Output of a DFT surrogate (not simulated directly)

Mg₃Al₁₆ZnAs₁₆Se₄ in R3m, #160, (112̄0) surface by ML-r²SCAN -> ionization potential (IP) 5.61 eV